Machine-learning estimates, not calculations

We ran ML-predicted HSE06 on P on N's site next to Sn on Ga's site in wurtzite GaN (P63mc) and found that its binding energy of the complex (P(N)⁰ + Sn(Ga)⁺ ⇌ (P(N)–Sn(Ga))⁺, positive = bound) is -0.06 eV.

When a Fe(Al)-Ga(Al) pair in aluminium nitride (AlN) is calculated with estimated HSE06, the binding energy of the complex (neutral defects, positive = bound) is -0.02 eV.

We ran ML-predicted HSE06 on a Ca(Al)-Mo(Al) pair in alpha-aluminum(III) oxide and found that its binding energy of the complex (Ca(Al)⁻ + Mo(Al)⁰ ⇌ (Ca(Al)–Mo(Al))⁻, positive = bound) is 0.19 eV.

When Br on N's site next to interstitial N in h-BN (P63/mmc) is calculated with estimated HSE06, the binding energy of the complex (Br(N)⁰ + N(i)⁻ ⇌ (Br(N)–N(i))⁻, positive = bound) is 3.45 eV.

We ran ML-predicted HSE06 on Sn on Hf's site next to interstitial H in monoclinic HfO2 (P21/c) and found that its binding energy of the complex (Sn(Hf)²⁻ + H(i)⁻ ⇌ (Sn(Hf)–H(i))³⁻, positive = bound) is -0.14 eV.

We ran ML-HSE06 on a Zr(In)-Li(i) pair in bixbyite diindium trioxide (Ia-3) and found that its binding energy of the complex (Zr(In)⁺ + Li(i)⁺ ⇌ (Zr(In)–Li(i))²⁺, positive = bound) is -0.35 eV.

When a Mg(Zn)-Sr(Zn) pair in indium gallium zinc oxide (InGaZnO4) (P2/m) (an ordered alloy) is calculated with ML-predicted HSE06, the binding energy of the complex (neutral defects, positive = bound) is 0.04 eV.

We ran ML-predicted HSE06 on a P(C)-K(i) pair in cubic diamond (carbon) and found that its binding energy of the complex (EF at the VBM, positive = bound) is -1.4 eV.

We ran ML-HSE06 on a Ta(Hf)-Fe(i) pair in hafnium zirconate (HfZrO4) (Pc) (an ordered alloy) and found that its binding energy of the complex (Fermi level at the host's own trapped hole's level, positive = bound) is -0.33 eV.

When a B(Si)-Ni(C) pair in 4H-carborundum is calculated with ML-HSE06, the binding energy of the complex (neutral defects, positive = bound) is 2.96 eV.

When an In(Ce)-Sr(Ce) pair in fluorite ceric oxide is calculated with ML-HSE06, the binding energy of the complex (neutral defects, positive = bound) is 0.98 eV.

We ran estimated HSE06 on a defect pair of a substitutional Na impurity at the Zr site and a vanadium interstitial in monoclinic zirconium(IV) oxide (P21/c) and found that its binding energy of the complex (Na(Zr)³⁻ + vanadium(i)³⁺ ⇌ (Na(Zr)–vanadium(i))⁰, positive = bound) is 2.89 eV.

When a C(O)-O(i) pair in β-gallium sesquioxide (C2/m) is calculated with ML-estimated HSE06, the binding energy of the complex (C(O)⁰ + O(i)²⁻ ⇌ (C(O)–O(i))²⁻, positive = bound) is 1.03 eV.

We ran estimated HSE06 on a B(Y)-Co(i) pair in C-type yttrium sesquioxide and found that its binding energy of the complex (B(Y)⁺ + Co(i)³⁺ ⇌ (B(Y)–Co(i))⁴⁺, positive = bound) is 0.67 eV.

When a Si(Ga)-Na(i) pair in gallium monoarsenide (GaAs) is calculated with ML-estimated HSE06, the binding energy of the complex (neutral defects, positive = bound) is -0.09 eV.

We ran ML-HSE06 on B on Ga's site next to Sc on In's site in CuAu-I ordered InGaAs2 (P-4m2) (an ordered alloy) and found that its binding energy of the complex (EF at midgap, positive = bound) is -0.04 eV.